ZrGeO3 (space group R-3) | ML-DD-RSH-CAM with spin-orbit coupling | estimated band gap: 3.88 eV
K5RbCl6 (space group C2/m) | ML-hybrid DFT (HSE06) | estimated band gap: 6.59 eV
Zn12In8Ga4Sn15 (space group I4/m) | ML-hybrid DFT (HSE06) | estimated band gap: 0.00 eV
BeGa4As4S (space group R3m) | ML-DD-r2SCANH with spin-orbit coupling | estimated band gap: 1.68 eV
CsSc6Sn10Te20 (space group Cmmm) | ML-hybrid DFT (HSE06) | estimated band gap: 0.00 eV
WSeO (space group R3m) | ML-hybrid DFT (HSE06) | estimated band gap: 1.55 eV
Y3Ge6H6N13 (space group P3) | an ML model of an optimally tuned hybrid with spin-orbit coupling | estimated band gap: 4.47 eV
C32H30Si2 (space group P-1) | ML-hybrid DFT (HSE06) | estimated band gap: 2.60 eV
Li5AlHF7 (space group C2221) | ML-GW (G₀W₀@r2SCAN) | estimated band gap: 10.50 eV
MnN2S2O8F6 (space group P21/c) | ML-hybrid DFT (HSE06) | estimated band gap: 3.33 eV
NiMn(SeO4)2 (space group I-4m2) | ML-hybrid DFT (HSE06) | estimated band gap: 3.99 eV
La6Y4Pb5S20 (space group Cmmm) | ML-GW (G₀W₀@r2SCAN) | estimated band gap: 2.40 eV
CuV2O6 (space group C2/m) | ML-hybrid DFT (HSE06) | estimated band gap: 3.34 eV
CsGdZnSi3Te9Se3 (space group P-1) | ML-G0W0 with spin-orbit coupling | estimated band gap: 2.13 eV
NaLaScNbO6 (space group Pc) | ML-hybrid DFT (HSE06) | estimated band gap: 4.88 eV
beta-K2SO4-type Cs2ZnCl4 | ML-hybrid DFT (HSE06) | estimated band gap: 6.15 eV
LiTlHgF6 (space group P312) | ML-hybrid DFT (HSE06) | estimated band gap: 3.44 eV
BaMn6S8 (space group R-3) | ML-hybrid DFT (HSE06) | estimated band gap: 0.00 eV
Cu3SnP7 (space group P21/m) | ML-HSE06 with spin-orbit coupling | estimated band gap: 0.99 eV
Fr2AuAs (space group Cmcm) | ML-hybrid DFT (HSE06) | estimated band gap: 1.25 eV
Rb2Ag2UTe4 (space group C2/m) | ML-hybrid DFT (HSE06) | estimated band gap: 1.28 eV
NaLiSb10S16 (space group P1) | ML-hybrid DFT (HSE06) | estimated band gap: 1.90 eV
hexagonal Pm2O3 | ML-hybrid DFT (HSE06) (remark: 4f levels left out) | estimated band gap: 5.39 eV
HgCo3S4 (space group Pmn21) | ML-hybrid DFT (HSE06) | estimated band gap: 2.12 eV
MnW7O16 (space group Immm) | ML-hybrid DFT (HSE06) | estimated band gap: 0.10 eV
La3Ti2O7 (space group I4/mmm) | ML-hybrid DFT (HSE06) | estimated band gap: 0.00 eV
CeCr3(BO3)4 (space group R32) | ML-hybrid DFT (HSE06) | estimated band gap: 3.61 eV
Sc2GeTe4 (space group R-3m) | ML-hybrid DFT (HSE06) | estimated band gap: 1.20 eV
MgSrAt4 (space group P2/m) | ML-hybrid DFT (HSE06) | estimated band gap: 3.21 eV
MgBeTi2O6 (space group C2/c) | ML-hybrid DFT (HSE06) | estimated band gap: 5.26 eV
Ca4Zn8Ni3Se8S4O3 (space group Cm) | ML-hybrid DFT (HSE06) | estimated band gap: 1.88 eV
C6H4N4S (space group Pbcn) | ML-DD-RSH-CAM with spin-orbit coupling | estimated band gap: 4.60 eV